Surrogate-model predictions

crystal	system	method	remark	result
bulk 2H-WSe2	Hf in place of one W atom paired with a Cl_i interstitial	ML-HSE06	-	binding energy (positive if they attract) (Hf_W(-2) + Cl_i(+1) → Hf_W–Cl_i(-1)) 1.38 eV
hexagonal La2O3	Ge occupying one La site adjacent to a single Ni interstitial	ML-estimated HSE06	shallow levels aren't counted	ε(+2/+1) − E_V 2.58 eV